# Surrogate-model predictions for real and hypothetical materials

With ML-HSE06 + SOC, we obtain for SiGe (Ge fraction 0.90625)/SiGe (Ge fraction 0.09375) grown on Si(001) (remark: this method failed a lab check) a CBM of Si0.90625Ge0.09375 relative to Si0.09375Ge0.90625 of -0.32 eV. Calculations on triclinic Nb2ScPmSi2O12 [P-1, No. 2] with ML-r2SCAN+rVV10 and HSE06 yield a low-frequency dielectric constant of 17.5. Calculations on the (110) facet of monoclinic Pb2TiO6 [C2/m, No. 12] (from the bulk band edges) with ML-HSE yield an ionization potential of 8.13 eV. Calculations on Cr on Sc's site in Sc2SnO4 [C2/c] with ML-HSE (remark: further charges may be stable) yield a transition level ε(0/−1) measured from the VBM of 1.71 eV.